Values estimated by a neural network for known or invented materials (not first-principles results).

Q: What does ML-r²SCAN+rVV10 give for the (10-4) surface of Sb4(P2S6)3 (P21/c) (from the bulk band edges)?
A: The ionization energy is 6.28 eV.

Q: What does ML-r²SCAN+rVV10 with HSE06 band edges give for I4/mcm SrS2(112) covered by P-3m1 CaZn2P2(10-11)?
A: The valence band offset ΔE_v (positive if lower in the substrate) is 0.70 eV.

Task: estimate the ML-r²SCAN+rVV10 result for Na3Tm2Mn3Ag5Te10 (P-1, no. 2).
Answer: hole mass 0.73 m₀

Task: estimate the ML-r²SCAN+rVV10 result for Fm-3m Pb(100) deposited on Cmcm ZrSi2(010) (remark: this method failed a lab check).
Answer: work per unit area to separate the interface into two free surfaces 1.83 J m-2